# Machine-learning estimates for real and hypothetical materials (not simulated directly)

ML-r²SCANh run on Na2ZnSi2O6 (Fdd2) finished: ε(0) = 5.8
ML-r²SCAN+rVV10 with HSE06 band edges run on Bi (0001) coating on Ti-ended CaTiO3 (010) finished: electron Schottky barrier = 0.8 eV
ML-r2SCAN run on triclinic NaNdSe2O8 (P-1) (remark: without LO-TO splitting) finished: top zone-centre optical mode = 938 1/cm
ML-r2SCAN run on orthorhombic GaSr2SbO6 (Pmmm) finished: hole effective mass = 1.7 m0
ML-r²SCAN+rVV10 run on rhombohedral PtIrCaY (R3m) finished: shear modulus G = 35 GPa
ML-PBEsol run on YSbS3 (P21/m), (011) surface finished: ionization potential (IP) = 5.7 eV
ML-r²SCAN, quasi-harmonic to first order run on monoclinic RhGa15ON15 (P21) finished: mean linear thermal expansion coefficient at room temperature from r2SCAN = 4 10⁻⁶/K
ML-r²SCAN with HSE06 band edges run on tetragonal scandium orthotantalate (I41md), scandium vacancy, in the growth that favours it most (remark: further charges may be stable) finished: defect formation enthalpy with the Fermi energy at midgap = 1.5 eV